Rough figures, taken from calculations and perturbed at random

approximate HSE06 gives Zr substituting for Al paired with Ti substituting for Al (Zr_{Al}–Ti_{Al}) in corundum (Al2O3) a binding energy (positive = bound) for Ti_{Al} (q = -1) + Zr_{Al} (q = -1) ⇌ (Ti_{Al}–Zr_{Al}) (q = -2) of 1.24 eV. approximate HSE06 gives Sr substituting for Hf paired with La substituting for Hf (Sr_{Hf}–La_{Hf}) in ordered Hf0.5Zr0.5O2 [Pc, monoclinic] (chemically ordered alloy) (remark: the host may rearrange around La_Hf–Sr_Hf(-1)) an ε(1-/3-) − E_v of 0.84 eV. approximate HSE06 predicts that S on O's site next to interstitial Li in β-Ga2O3 [C2/m] has a binding energy (positive = bound) for S_{O} (q = 0) + Li_{i} (q = +1) ⇌ (S_{O}–Li_{i}) (q = +1) of -0.27 eV. approximate HSE06 predicts that C on N's site next to a vacancy of N in BN [F-43m] (remark: C_N–v_N can rearrange into a lower defect; v_N can rearrange into a lower defect) has a binding energy (positive = bound) for C_{N} (q = 0) + v_{N} (q = +1) ⇌ (C_{N}–v_{N}) (q = +1) of 1.58 eV. approximate HSE06 gives a missing Hf atom paired with Ti substituting for Hf (v_{Hf}–Ti_{Hf}) in polar orthorhombic HfO2 [Pca2_1, orthorhombic] (remark: Ti_Hf–v_Hf(-5) may not be converged; Ti_Hf–v_Hf can rearrange into a lower defect; v_Hf(-4) may not be converged; v_Hf can rearrange into a lower defect) a binding energy (positive = bound) for Ti_{Hf} (q = -1) + v_{Hf} (q = -4) ⇌ (Ti_{Hf}–v_{Hf}) (q = -5) of -0.15 eV. approximate HSE06 predicts that Sn substituting for Si paired with Ga substituting for Si (Sn_{Si}–Ga_{Si}) in alpha-quartz SiO2 has a binding energy (positive = bound) for Ga_{Si} (q = 0) + Sn_{Si} (q = 0) ⇌ (Ga_{Si}–Sn_{Si}) (q = 0) of 0.19 eV. approximate HSE06 predicts that N substituting for O paired with Mg substituting for Sc (N_{O}–Mg_{Sc}) in cubic Sc2O3 [Ia-3, cubic] has a binding energy (positive = bound) for Mg_{Sc} (q = -1) + N_{O} (q = +2) ⇌ (Mg_{Sc}–N_{O}) (q = +1) of 1.13 eV. approximate HSE06 predicts that Li on Ga's site next to interstitial F in wurtzite GaN [P63mc] (remark: Li_Ga–F_i can rearrange into a lower defect) has an ε(1-/2-) − E_v of 2.06 eV. approximate HSE06 gives Ge on Al's site next to O on N's site in wurtzite AlN [P63mc] an E_c − ε(2+/0) of 2.28 eV. approximate HSE06 predicts that a H interstitial defect paired with N substituting for C (H_{i}–N_{C}) in 3C-SiC [F-43m, cubic] has a binding energy (positive = bound) for neutral defects of 1.2 eV. approximate HSE06 predicts that a Fe interstitial defect paired with B at a substitutional site (Fe_{i}–B_{Si}) in diamond cubic Si [Fd-3m, cubic] has a binding energy (positive = bound) for B_{Si} (q = -1) + Fe_{i} (q = +1) ⇌ (B_{Si}–Fe_{i}) (q = 0) of 0.85 eV. approximate HSE06 predicts that Si at a substitutional site paired with P at a substitutional site (Si_{C}–P_{C}) in cubic diamond (C) (remark: the host may rearrange around P_C–Si_C(-3)) has a binding energy (positive = bound) for Fermi energy at the conduction band edge of -0.87 eV. approximate HSE06 predicts that C on S's site next to W on Mo's site in 2H-MoS2 [P63/mmc] has a binding energy (positive = bound) for C_{S} (q = 0) + W_{Mo} (q = 0) ⇌ (C_{S}–W_{Mo}) (q = 0) of -0.47 eV. approximate HSE06 predicts that a H interstitial defect paired with a missing Ge atom (H_{i}–v_{Ge}) in tetragonal GeO2 (remark: the host may rearrange around v_Ge–H_i(0); v_Ge–H_i can rearrange into a lower defect) has an ε(0/2-) − E_v of 1.62 eV. approximate HSE06 gives a H interstitial defect paired with Cl substituting for Te (H_{i}–Cl_{Te}) in sphalerite-type CdTe an ε(2+/0) − E_v of 0.49 eV. approximate r2SCAN gives migration of the Al interstitial in hexagonal La2O3 (triply positive) (remark: The lowest form distorts the whole of the smaller supercell, so paths through it had only the larger one's lighter search; The lowest form's or the saddle's largest moves, in the smaller cell and then in HSE06, add up to over 0.8 Å, so HSE06's value is less sure) a migration barrier in the (0 0 1) plane of 1.43 eV. approximate HSE06 predicts that a missing Ca atom paired with O substituting for F (v_{Ca}–O_{F}) in cubic CaF2 (remark: O_F–v_Ca can rearrange into a lower defect) has a binding energy (positive = bound) for O_{F} (q = 0) + v_{Ca} (q = -2) ⇌ (O_{F}–v_{Ca}) (q = -2) of -0.16 eV. approximate HSE06 predicts that Ta substituting for Sn paired with F substituting for O (Ta_{Sn}–F_{O}) in rutile SnO2 [P4_2/mnm, tetragonal] has a binding energy (positive = bound) for F_{O} (q = +1) + Ta_{Sn} (q = +1) ⇌ (F_{O}–Ta_{Sn}) (q = +2) of -0.14 eV. approximate HSE06 gives a F interstitial defect paired with F substituting for O (F_{i}–F_{O}) in InGaZnO4 [P2/m, monoclinic] (chemically ordered alloy) (remark: F_i can rearrange into a lower defect) a binding energy (positive = bound) for Fermi energy at the valence band edge of -0.12 eV. approximate HSE06 predicts that a Li interstitial defect paired with Cu substituting for Ga (Li_{i}–Cu_{Ga}) in ZB GaAs has a binding energy (positive = bound) for Fermi energy at the valence band edge of 0.33 eV. approximate HSE06 predicts that Cl on O's site next to Nb on Zr's site in monoclinic ZrO2 [P21/c] has a binding energy (positive = bound) for neutral defects of 1.24 eV. approximate HSE06 predicts that P substituting for Se paired with O substituting for Se (P_{Se}–O_{Se}) in 2H-WSe2 has a binding energy (positive = bound) for Fermi energy at mid-gap of -0.14 eV. approximate HSE06 gives migration of the Fe interstitial in rhombohedral LaAlO3 (triply positive, unpaired electrons: 3) an E_m along [1 2 -1] of 2.19 eV. approximate HSE06 predicts that an oxygen divacancy (v_{O}–v_{O}) in MgO [Fm-3m, cubic] has a binding energy (positive = bound) for v_{O} (q = +1) + v_{O} (q = +2) ⇌ (v_{O}–v_{O}) (q = +3) of -0.01 eV.